film of Nb (110) on rock salt-structured VN (001)
functional: ML-r2SCAN+rVV10
remark: this method failed a lab check
ideal work of separation (W_sep): 3.03 J m-2

film of Au (111) on B-type pentoxide-structured Nb2O5 (100)
functional: ML-r2SCAN+rVV10
remark: this method failed a lab check
ideal work of separation (W_sep): 0.57 J m-2

film of Pt (001) on FeB-structured TiB (210)
functional: ML-r2SCAN+rVV10
remark: this method failed a lab check
ideal work of separation (W_sep): 5.31 J m-2

film of Ta (110) on fluorite-structured NiSi2 (111)
functional: ML-r2SCAN+rVV10
remark: this method failed a lab check
ideal work of separation (W_sep): 3.92 J m-2

film of Na (110) on orthorhombic perovskite-structured LaInO3 (100)
functional: ML-r2SCAN+rVV10
remark: this method failed a lab check
ideal work of separation (W_sep): 1.10 J m-2

film of Zn (0001) on scheelite-structured CaWO4 (112)
functional: ML-r2SCAN+rVV10
remark: this method failed a lab check
ideal work of separation (W_sep): 0.41 J m-2

Hf(0001) on Ti-ended Ti2GaC(0001) (211 MAX structure)
functional: ML-r2SCAN+rVV10
remark: this method failed a lab check
ideal work of separation (W_sep): 4.27 J m-2

K(110) on YOF(0001) (rhombohedral oxyfluoride structure)
functional: ML-r2SCAN+rVV10
remark: this method failed a lab check
ideal work of separation (W_sep): 0.20 J m-2

V(110) on VB(111) (CrB structure)
functional: ML-r2SCAN+rVV10
remark: this method failed a lab check
ideal work of separation (W_sep): 5.63 J m-2

Ni(001) on WSi-ended W5Si3(110) (W5Si3 structure)
functional: ML-r2SCAN+rVV10
remark: this method failed a lab check
ideal work of separation (W_sep): 5.01 J m-2

film of Bi (0001) on Hf-terminated orthorhombic perovskite-structured SrHfO3 (101)
functional: ML-r2SCAN+rVV10
remark: this method failed a lab check
ideal work of separation (W_sep): 0.45 J m-2

film of Pt (001) on rhombohedral perovskite-structured LaAlO3 (10−14)
functional: ML-r2SCAN+rVV10
remark: this method failed a lab check
ideal work of separation (W_sep): 1.52 J m-2

film of Fe (110) on B-terminated aluminium diboride-structured VB2 (0001)
functional: ML-r2SCAN+rVV10
remark: this method failed a lab check
ideal work of separation (W_sep): 5.05 J m-2

CuZn(110) on KCl(001) (rock salt structure)
functional: ML-r2SCAN+rVV10
remark: this method failed a lab check
ideal work of separation (W_sep): 0.29 J m-2

film of Cu (111) on C-terminated antiperovskite-structured Ti3AlC (111)
functional: ML-r2SCAN+rVV10
remark: this method failed a lab check
ideal work of separation (W_sep): 3.64 J m-2

film of Ir (111) on Ta-terminated CuAl2-structured Ta2B (001)
functional: ML-r2SCAN+rVV10
remark: this method failed a lab check
ideal work of separation (W_sep): 6.30 J m-2

film of Li (110) on TaN-terminated ε-Fe2N-structured Ta2N (11−21)
functional: ML-r2SCAN+rVV10
remark: this method failed a lab check
ideal work of separation (W_sep): 2.14 J m-2

film of Sb (0001) on Sn-terminated 211 MAX-structured Zr2SnC (0001)
functional: ML-r2SCAN+rVV10
remark: this method failed a lab check
ideal work of separation (W_sep): 0.79 J m-2

film of Na (110) on MnP-structured PtSi (111)
functional: ML-r2SCAN+rVV10
remark: this method failed a lab check
ideal work of separation (W_sep): 1.63 J m-2

film of In (101) on lithiophosphate-structured Li3PO4 (110)
functional: ML-r2SCAN+rVV10
remark: this method failed a lab check
ideal work of separation (W_sep): 0.31 J m-2

film of Re (0001) on rock salt-structured BaO (110)
functional: ML-r2SCAN+rVV10
remark: this method failed a lab check
ideal work of separation (W_sep): 1.39 J m-2

film of Li (110) on TiSi2 (010) (C54 type)
functional: ML-r2SCAN+rVV10
remark: this method failed a lab check
ideal work of separation (W_sep): 1.94 J m-2

film of In (101) on CoO-terminated delafossite-structured PtCoO2 (01−11)
functional: ML-r2SCAN+rVV10
remark: this method failed a lab check
ideal work of separation (W_sep): 2.06 J m-2

film of TiN (001) on tugarinovite-structured MoO2 (100)
functional: ML-r2SCAN+rVV10
remark: this method failed a lab check
ideal work of separation (W_sep): 1.55 J m-2